Properties predicted by machine learning for known or invented materials (not simulated directly):

* Ti2Ca3O7 in I4/mmm, (001) facet: ML-r²SCAN E_vac − E_VBM 4.77 eV
* AlAs0.375Sb0.625/MgS0.9375Se0.0625 heterostructure, strained to InAs (110): ML-HSE06+SOC (remark: this method failed a lab check) valence band offset (AlAs0.375Sb0.625 relative to MgS0.9375Se0.0625) 2.25 eV
* Ru(0001) on BN(0001) (layered boron nitride structure): ML-r2SCAN+rVV10 with HSE06 band edges n-type Schottky barrier height 2.90 eV
* In2Pd2Sc in P-3m1: ML-r²SCAN bulk modulus B 108 GPa